{"formula": "zinc silicon arsenide (ZnSiAs2)", "sg": "I-42d", "case": "lanthanum interstitial", "xc": "ML-r²SCAN, against HSE06's band edges", "defect's deepest level, from the nearer band edge [eV]": 0.6}
{"formula": "GaTaO4", "sg": "Pnc2", "case": "Fe on Ga's site", "xc": "ML-r²SCAN, against HSE06's band edges", "defect's deepest level, from the nearer band edge [eV]": 1.7}
{"formula": "Ga2O4Sn", "sg": "Ama2", "case": "oxygen-site vacancy", "xc": "ML-r²SCAN, against HSE06's band edges", "defect's deepest level, from the nearer band edge [eV]": 1.7}
{"formula": "AgInS3Zn", "sg": "Cm", "case": "substitutional iridium impurity at the silver site", "xc": "ML-r²SCAN+rVV10, against HSE06's band edges", "defect's deepest level, from the nearer band edge [eV]": 0.5}
{"formula": "LiNdS2", "sg": "R-3m", "case": "substitutional phosphorus impurity at the sulfur site", "xc": "ML-r²SCAN+rVV10, against HSE06's band edges", "remark": "4f levels left out", "defect's deepest level, from the nearer band edge [eV]": 1.2}
{"formula": "BaNaSb", "sg": "Imm2", "case": "nickel interstitial", "xc": "ML-r²SCAN, against HSE06's band edges", "defect's deepest level, from the nearer band edge [eV]": 0.35}
{"formula": "CuGe2O4P", "sg": "P1", "case": "substitutional palladium impurity at the copper site", "xc": "ML-r²SCAN, against HSE06's band edges", "defect's deepest level, from the nearer band edge [eV]": 1.1}
{"formula": "Be4Te3Se", "sg": "P-4m2", "case": "Sb on Se's site", "xc": "ML-r²SCAN, against HSE06's band edges", "defect's deepest level, from the nearer band edge [eV]": 0.9}
{"formula": "Ba2BiErO6", "sg": "C2/m", "case": "substitutional germanium impurity at the bismuth site", "xc": "ML-r²SCAN, against HSE06's band edges", "remark": "4f levels left out", "defect's deepest level, from the nearer band edge [eV]": 1.2}
{"formula": "zinc silicate-II", "case": "hydrogen interstitial", "xc": "ML-r²SCAN, against HSE06's band edges", "defect's deepest level, from the nearer band edge [eV]": 0.6}
{"formula": "HgO4Zn3", "sg": "Pmn21", "case": "substitutional tellurium impurity at the zinc site", "xc": "ML-r²SCAN, against HSE06's band edges", "defect's deepest level, from the nearer band edge [eV]": 0.34}
{"formula": "zinc-blende magnesium telluride", "case": "indium interstitial", "xc": "ML-r²SCAN+rVV10, against HSE06's band edges", "defect's deepest level, from the nearer band edge [eV]": 1.2}